Approximate values from a learned model.

Calculations on the AlAs1−xSbx (x = 0.5)/Al0.375Ga0.625As0.875P0.125 heterojunction, strained to In0.6875Al0.3125As (001) with ML-HSE06 with spin–orbit coupling yield an estimated second layer's gap of 0.99 eV.